In₂MgNi₂(01-15) (space group R-3m) | ML-r2SCAN | E_vac − E_F 4.19 eV
Os₁₀Mo₃Zr₂Pt₅(1 0 0) (space group Immm) | ML-r2SCAN | E_vac − E_F 4.87 eV